Estimated by a model fitted to DFT

Crystal & Space group & Case & Functional & Remark & Result \\
\hline
rutile O2Sn & P42/mnm & complex of Cd replacing Sn and N replacing O & ML-predicted HSE & - & binding energy (positive if they attract) (Cd_Sn(0) + N_O(+2) → Cd_Sn–N_O(+2)) 3.74 eV \\
rhombohedral AlLaO3 & R-3c & complex of Mg replacing Al and Ti replacing La & surrogate HSE & shallow levels aren't counted & transition level above valence band (-1/-2) 4.75 eV \\
SnO & P4/nmm & Ti migration by the interstitial mechanism, tetragonal, charge 0 & ML-predicted r²SCAN & - & migration barrier 0.96 eV \\
wurtzite OZn & P63mc & interstitial Ti diffusion, q = +4 & ML-predicted HSE & - & migration barrier 1.53 eV \\
C54 Si2Ti & Fddd & Ti-vacancy-assisted migration of Ti-site As & ML-r²SCAN & - & migration barrier 3.94 eV \\
Si-I & - & complex of Cl in an interstitial position and Co in an interstitial position & estimated HSE & - & binding energy (positive if they attract) (Fermi level at the valence band's top) 0.01 eV \\
ZrO2 & P21/c & Co migration by the interstitial mechanism, monoclinic, charge 0 & ML-estimated HSE & - & migration barrier 2.04 eV \\
tetragonal HfO4Si & I41/amd & complex of In replacing Si and O on the Si site & ML-HSE & - & binding energy (positive if they attract) (In_Si(-1) + O_Si(+2) → In_Si–O_Si(+1)) 1.19 eV \\
diamond-cubic Ge & Fd-3m & Ba on Ge's site next to interstitial O & surrogate HSE & - & binding energy (positive if they attract) (Ba_Ge(0) + O_i(0) → Ba_Ge–O_i(0)) 0.93 eV \\
alpha-Al2O3 & - & complex of Ta replacing Al and F in an interstitial position & surrogate HSE & - & binding energy (positive if they attract) (Ta_Al(-1) + F_i(-1) → Ta_Al–F_i(-2)) 0.25 eV \\
4H-CSi & P63mc & C-vacancy-assisted migration of C-site Mg, q = -4 & ML-estimated HSE & - & migration barrier 4.08 eV \\
cubic Y2O3 & Ia-3 & Mg on Y's site next to W on Y's site & estimated HSE & shallow levels aren't counted & transition level below conduction band (0/-1) 0.95 eV \\
ZrSiO4 & I41/amd & As on Si's site next to Ge on Zr's site & ML-predicted HSE & - & binding energy (positive if they attract) (As_Si(-1) + Ge_Zr(-2) → As_Si–Ge_Zr(-3)) -0.07 eV \\
zinc-blende GaP & - & complex of Hf replacing Ga and O replacing P & surrogate HSE & - & binding energy (positive if they attract) (between neutral defects) 2.04 eV \\
AlAs & F-43m & Pd migration by the interstitial mechanism, zinc-blende, charge 0 & ML-r²SCAN & - & migration barrier 0.42 eV \\
monoclinic GaInO4Zn & P2/m & complex of Lu replacing In and Sn replacing Ga, an ordered alloy & estimated HSE & - & binding energy (positive if they attract) (Fermi level at the conduction band's bottom) 0.04 eV \\
alpha-quartz O2Si & P3221 & complex of Fe replacing Si and Ge replacing Si & surrogate HSE & - & binding energy (positive if they attract) (Fe_Si(0) + Ge_Si(0) → Fe_Si–Ge_Si(0)) 0.06 eV \\
zinc-blende SZn & - & complex of Ge replacing Zn and Cr in an interstitial position & ML-estimated HSE & - & binding energy (positive if they attract) (Ge_Zn(+2) + Cr_i(+2) → Ge_Zn–Cr_i(+4)) -1.7 eV \\
anatase O2Ti & I41/amd & Ti-vacancy-assisted migration of Ti-site Ca, q = -6 & ML-estimated r²SCAN & - & migration barrier 2.13 eV \\
rutile GeO2 & - & complex of Sr replacing Ge and a Ge-site vacancy & estimated HSE & - & binding energy (positive if they attract) (between neutral defects) 3.21 eV \\
cubic O3Sc2 & Ia-3 & complex of Ag replacing Sc and a Sc-site vacancy & ML-predicted HSE & - & binding energy (positive if they attract) (Ag_Sc(-2) + v_Sc(-3) → Ag_Sc–v_Sc(-5)) -1.24 eV \\
zinc-blende CdTe & F-43m & interstitial Sn diffusion, q = +4 & ML-r²SCAN & - & migration barrier 1.37 eV \\
c-In2O3 & - & complex of Ag replacing In and N replacing O & ML-predicted HSE & shallow levels aren't counted & transition level above valence band (+4/+3) 0.51 eV \\
hexagonal GaN & - & complex of P replacing Ga and a N-site vacancy & ML-predicted HSE & - & binding energy (positive if they attract) (Fermi level at the valence band's top) -1.82 eV \\
cubic C & Fd-3m & complex of Cu in an interstitial position and Fe in an interstitial position & estimated HSE & shallow levels aren't counted & transition level below conduction band (0/-1) 0.49 eV \\
β-Si3N4 & P63/m & B on Si's site next to Cd on Si's site & ML-predicted HSE & shallow levels aren't counted & transition level below conduction band (-1/-2) 4.18 eV \\
h-BN & - & complex of Sc replacing B and Zr replacing B & ML-HSE & - & binding energy (positive if they attract) (between neutral defects) 0.84 eV \\
YOF & R-3m & Zr migration by the vacancy mechanism, rhombohedral, on Y's site, paired with a vacancy of Y, charge -2 & ML-estimated r²SCAN & - & migration barrier 3.3 eV \\
orthorhombic HfO2 & Pca21 & complex of Zr replacing Hf and Li in an interstitial position & surrogate HSE & shallow levels aren't counted & transition level above valence band (0/-1) 5.49 eV \\
hexagonal La2O3 & P-3m1 & interstitial Br diffusion, q = +1 & ML-estimated r²SCAN & - & migration barrier 1.07 eV \\
ZB AsGa & - & complex of Cu replacing Ga and K replacing Ga & estimated HSE & - & binding energy (positive if they attract) (Cu_Ga(-2) + K_Ga(-1) → Cu_Ga–K_Ga(-3)) -0.11 eV \\
Cu2O & Pn-3m & As migration by the interstitial mechanism, cuprite, charge +5 & ML-r²SCAN & - & migration barrier 1.24 eV \\